Estimates for ideal, clean interfaces

Ru(0001)/PtSn(10$\bar{1}$0) junction / ML-estimated r2SCAN+rVV10 / work of separation per unit area: 2.63 J/m²
Zn(0001) on S-ended Ti2SC(0001) (211 MAX structure) / ML-estimated r2SCAN+rVV10 (remark: this method has passed no lab check, and failed one on pairs that react) / interface separation energy: 1.02 J/m²
KBr(100)/K$_2$Se$_3$(110) junction / ML-estimated r2SCAN+rVV10 / work of separation per unit area: 0.19 J/m²
YbIn(110)/Ti$_6$Ge$_5$(110) junction / ML-estimated r2SCAN+rVV10 / work of separation per unit area: 2.27 J/m²
Zr$_3$Te(110)/CaZrO$_3$(001) junction / ML-estimated r2SCAN+rVV10 (remark: this method failed a lab check: work of separation) / work of separation per unit area: 2.09 J/m²
Ni(111)/Ti$_3$AlC$_2$(0001) junction / ML-estimated r2SCAN+rVV10 / work of separation per unit area: 5.32 J/m²
interface between In(101) and LiAlO$_2$(100) / ML-estimated r2SCAN+rVV10 (remark: this method failed a lab check: a work of adhesion's change between two substrates) / interface separation energy: 0.36 J/m²
PbS(110)/Cu$_2$CdGeTe$_4$(001) junction / ML-estimated r2SCAN+rVV10 / work of separation per unit area: 0.63 J/m²
Fm-3m ZrN(100) on P21/c La2SiO5(100) / ML-estimated r2SCAN+rVV10 (remark: this method failed a lab check: work of separation) / work of separation per unit area: 1.59 J/m²
V$_2$AlC(0001)/LaMg$_3$(110) junction / ML-estimated r2SCAN+rVV10 / work of separation per unit area: 3.02 J/m²
I4/mmm MoSi2(101) on F-43m AlSb(110) / ML-estimated r2SCAN+rVV10 (remark: this method failed a lab check: work of separation) / work of separation per unit area: 1.53 J/m²
Cr$_3$Si(110)/GdTaO$_4$(010) junction / ML-estimated r2SCAN+rVV10 (remark: this method failed a lab check: work of separation) / work of separation per unit area: 2.16 J/m²
P42/mnm RuO2(100) on Pnma Ni2Ge(001) / ML-estimated r2SCAN+rVV10 / work of separation per unit area: 2.42 J/m²
Hf(10$\bar{1}$0)/MgWO$_4$(010) junction / ML-estimated r2SCAN+rVV10 (remark: this method failed a lab check: work of separation) / work of separation per unit area: 2.25 J/m²
Pnma Ru2Si(010) on Pm-3m LaZn(110) / ML-estimated r2SCAN+rVV10 / work of separation per unit area: 3.33 J/m²
AuSn$_4$(001)/YZn(111) junction / ML-estimated r2SCAN+rVV10 / work of separation per unit area: 2.59 J/m²